{"compound": "cesium sodium iridium hydride Cs2NaIrH6", "space_group": "P-3m1", "method": "ML-r2SCAN meta-GGA", "Poisson coefficient": 0.297}
{"compound": "Y4CI5", "space_group": "C2/m", "method": "ML-r²SCAN+rVV10", "Poisson coefficient": 0.211}
{"compound": "Co2P4O13", "space_group": "Pmm2", "method": "ML-r²SCAN+U", "Poisson coefficient": 0.223}
{"compound": "scandium magnesium germanide Sc3MgGe", "space_group": "Cmcm", "method": "ML-r2SCAN meta-GGA", "Poisson coefficient": 0.245}
{"compound": "LaZrTaRu2", "space_group": "I-4m2", "method": "ML-r2SCAN meta-GGA", "Poisson coefficient": 0.418}
{"compound": "intermetallic NbPd7Pt4", "space_group": "P-1", "method": "ML-r2SCAN meta-GGA", "Poisson coefficient": 0.355}
{"compound": "intermetallic Ti6AlCr", "space_group": "Pm-3", "method": "ML-r2SCAN meta-GGA", "Poisson coefficient": 0.306}
{"compound": "CaRh3N", "space_group": "Pm-3m", "method": "ML-r2SCAN meta-GGA", "Poisson coefficient": 0.324}
{"compound": "calcium germanide Ca7Ge6", "space_group": "Pnma", "method": "ML-r2SCAN meta-GGA", "Poisson coefficient": 0.220}
{"compound": "Zr3Ti3MoWO16", "space_group": "P1", "method": "ML-r2SCAN meta-GGA", "Poisson coefficient": 0.307}
{"compound": "intermetallic GdNbAu", "space_group": "P-62m", "method": "ML-r2SCAN meta-GGA", "Poisson coefficient": 0.355}
{"compound": "NbPt3", "space_group": "Pmmn", "method": "ML-r2SCAN meta-GGA", "Poisson coefficient": 0.347}
{"compound": "copper gallium telluride Cu2GaTe3", "space_group": "Imm2", "method": "ML-r²SCAN+rVV10", "Poisson coefficient": 0.341}
{"compound": "Am5Re2Se12", "space_group": "C2/m", "method": "ML-r2SCAN meta-GGA", "Poisson coefficient": 0.293}
{"compound": "intermetallic MgZn6Ni2", "space_group": "Immm", "method": "ML-r2SCAN meta-GGA", "Poisson coefficient": 0.322}
{"compound": "intermetallic ScRhIrIn", "space_group": "I-4m2", "method": "ML-r2SCAN meta-GGA", "Poisson coefficient": 0.301}